Machine-learning estimates, not calculations

{"compound": "Mo3Si(100) [Pm-3n] grown on ZrC(100) [Fm-3m]", "method": "ML-r2SCAN+rVV10", "work of interfacial separation [J/m2]": 3.76}
{"compound": "Pm-3m YbHg(100) on I-42d CuAlS2(101)", "method": "ML-r2SCAN+rVV10", "remark": "this method failed a lab check: work of separation", "work of interfacial separation [J/m2]": 1.83}
{"compound": "Pd(100) [Fm-3m] grown on CaF2(110) [Fm-3m]", "method": "ML-r2SCAN+rVV10", "remark": "this method failed a lab check: work of separation", "work of interfacial separation [J/m2]": 0.63}
{"compound": "LiZn(100) [Fd-3m] grown on Ni3Sn4(100) [C2/m]", "method": "ML-r2SCAN+rVV10", "work of interfacial separation [J/m2]": 2.34}
{"compound": "Rh(001)/Mo2N(100) stack", "method": "ML-r2SCAN+rVV10", "remark": "this method has passed no lab check, and failed one on pairs that react", "work of separation (WoS) [J/m2]": 4.34}
{"compound": "VTc(110) [Pm-3m] grown on TlBiS2(10-11) [R-3m]", "method": "ML-r2SCAN+rVV10", "remark": "this method failed a lab check: work of separation", "work of interfacial separation [J/m2]": 2.18}
{"compound": "ZrSiO4(110) [I41/amd] grown on SrSe(100) [Fm-3m]", "method": "ML-r2SCAN+rVV10", "work of interfacial separation [J/m2]": 0.54}
{"compound": "TiC(100) [Fm-3m] grown on TiGe2(001) [Fddd]", "method": "ML-r2SCAN+rVV10", "work of interfacial separation [J/m2]": 2.05}
{"compound": "Ag2F(01-11) [P-3m1] grown on LaPd3(100) [Pm-3m]", "method": "ML-r2SCAN+rVV10", "work of interfacial separation [J/m2]": 2.33}
{"compound": "TaS2(0001) [P63/mmc] grown on Ag3Sn(100) [Pmmn]", "method": "ML-r2SCAN+rVV10", "work of interfacial separation [J/m2]": 0.96}
{"compound": "P21/c Pt5Se4(001) on Pm-3m BaNbO3(110)", "method": "ML-r2SCAN+rVV10", "work of interfacial separation [J/m2]": 1.02}
{"compound": "Fd-3m LaNi2(100) on Fm-3m LaS(100)", "method": "ML-r2SCAN+rVV10", "work of interfacial separation [J/m2]": 1.5}
{"compound": "Ni2In3(10-10) [P-3m1] grown on In(101) [I4/mmm]", "method": "ML-r2SCAN+rVV10", "work of interfacial separation [J/m2]": 1.93}
{"compound": "P63/mmc Nb2GaC(0001) on Fm-3m Rh(110)", "method": "ML-r2SCAN+rVV10", "work of interfacial separation [J/m2]": 6.01}
{"compound": "Pt2Te3(0001) [R-3m] grown on W(110) [Im-3m]", "method": "ML-r2SCAN+rVV10", "work of interfacial separation [J/m2]": 2.02}
{"compound": "LaZn(100) [Pm-3m] grown on ScGe(111) [Cmcm]", "method": "ML-r2SCAN+rVV10", "work of interfacial separation [J/m2]": 2}